crystal & space group & method & remark & result \\
\hline
P6/mmm TaB2(0001) on I-43d Sc4C3(100) & - & ML-r²SCAN+rVV10 with HSE06 band edges & this method failed a lab check & electron barrier 0.78 eV \\
monoclinic Nb2O5 (100)/orthorhombic ZnSiN2 (010) heterointerface & - & ML-r²SCAN+rVV10 with HSE06 band edges & - & valence offset (film less substrate) -0.89 eV \\
SnY2Ni & C2/m & ML-r²SCAN & - & plasma frequency 2.13 eV \\
amorphous Si0.6Al0.4O1.8 on top of single-layer MoS2 & - & ML-r²SCAN with hybrid band edges & a learned potential made the glass; this method failed a lab check & electron barrier 2.74 eV \\